Crystal & Symmetry & Functional & Result \\
\hline
O$_{5}$SeSr$_{2}$ & I4mm, tetragonal & ML-HSE & estimated band gap E$_{g}$ 3.68 eV \\
Ag$_{3}$As$_{2}$ScSe$_{6}$ & R$\bar{3}$, rhombohedral & ML-r²SCAN, averaged at 300 K, over all directions & avg. m$_{h}$* 0.72 m0 \\